Estimates, from a fitted model

The ML-estimated static dielectric constant ε(0) of Ge2H18C6O is generally given as 4.70.